Surrogate-model predictions

| compound | theory | remark | work of separation (WoS) [J/m2] |
|---|---|---|---|
| RbYS<sub>2</sub>(0001) covered by Y<sub>4</sub>C<sub>5</sub>(100) | estimated r2SCAN+rVV10 | this method failed a lab check: work of separation | 0.2 |
| VRh<sub>3</sub>(110) covered by Ti<sub>5</sub>Si<sub>3</sub>(10-11) | estimated r2SCAN+rVV10 | - | 5.1 |